Q: What does ML-r2SCAN give for Ru$_{4}$AlGe$_{3}$ (space group Cm, No. 8)?
A: The interband ε2 (2 eV) is 14.

Task: estimate the ML-r2SCAN result for Y$_{2}$Ta$_{3}$Ge$_{2}$ (space group C2/m, No. 12).
Answer: interband ε2 (2 eV) 18

Task: estimate the ML-r2SCAN result for Ti$_{2}$Pd$_{3}$Pt$_{3}$Au$_{4}$ (space group Pm, No. 6).
Answer: interband ε2 (2 eV) 34

Task: estimate the ML-r2SCAN result for NbZrGe2 (space group Fm-3m).
Answer: interband ε2 (2 eV) 17

Task: estimate the ML-r2SCAN result for Ti5Fe4Co2Ni (space group I-42m).
Answer: interband ε2 (2 eV) 23

Task: estimate the ML-r2SCAN result for La$_{3}$Au$_{7}$In$_{2}$ (space group R$\bar{3}$m, No. 166).
Answer: interband ε2 (2 eV) 15

Q: What does ML-r2SCAN give for Sn2Hf2Zn3 (space group C2/m)?
A: The interband ε2 (2 eV) is 24.

Q: What does ML-r2SCAN give for Ga$_{2}$Ni$_{10}$CN (space group R$\bar{3}$, No. 148)?
A: The interband ε2 (2 eV) is 18.

Task: estimate the ML-r2SCAN result for Mg$_{4}$ZnNi$_{2}$Rh (space group I4/mmm, No. 139).
Answer: interband ε2 (2 eV) 14

Q: What does ML-r2SCAN give for Ca$_{2}$La$_{5}$In$_{6}$Pd$_{11}$ (space group P4mm, No. 99)?
A: The interband ε2 (2 eV) is 12.

Task: estimate the ML-r²SCAN+rVV10 result for In$_{2}$Sn$_{2}$AsSe$_{7}$ (space group P$\bar{3}$m1, No. 164).
Answer: interband ε2 (2 eV) 9

Task: estimate the ML-r2SCAN result for CePt$_{3}$Ge (space group P4mm, No. 99).
Answer: interband ε2 (2 eV) 20